Estimated by a model fitted to DFT

1. P6₃/mmc Zr(0001)/Pnnm CrB₄(100) stack: surrogate r²SCAN+rVV10 ideal work of separation (W_sep) 5.7 J/m²
2. Fm3̄m Ac(100)/P2₁ HfZrO₄(001) [ferroelectric hafnia (100)] stack: surrogate r²SCAN+rVV10 (remark: this method failed a lab check: work of separation) ideal work of separation (W_sep) 1.7 J/m²
3. I4₁/amd Sn(101)/R3̄m CuAlO₂(011̄2) stack: surrogate r²SCAN+rVV10 (remark: this method failed a lab check: work of separation) ideal work of separation (W_sep) 0.6 J/m²
4. Pm-3m ScPt(110) on Fd-3m HfW2(110): surrogate r²SCAN+rVV10 ideal work of separation (W_sep) 3.6 J/m²